These calculated values have been blurred a little, so none is exact.

Property: hole injection barrier; system: the 4H-SiC–a-Tm₂O₃ interface (remark: a learned potential made the glass; 4f levels left out); approximate r²SCAN with hybrid band edges value: about 1.9 eV.
For the silicon–gallium complex (Si_Zr–Ga_Zr) in m-zirconium oxide (remark: some electrons of Ga_Zr–Si_Zr(-3) may be the host's own; the host may rearrange around Ga_Zr–Si_Zr(-3)), approximate PBE0 gives the charge-state transition level (−/3−) referenced to the VBM as 5.3 eV.
With exchange and correlation described by approximate HSE, the energy of segregation from the germanium interior to the interface for B_Ge at the GaAs/Ge(110) heterointerface (1.46×10¹⁴ cm⁻²) is about 0.06 eV.
For reference, the approximate PBE0 pairing energy (positive = bound) for Zr_Si⁰ + V_Si⁻ -> (Zr_Si–V_Si)⁻ for Zr on Si's site next to a vacancy of Si in alpha-quartz SiO2 (P3221) (remark: Zr_Si–v_Si can rearrange into a lower defect) is 4.32 eV.
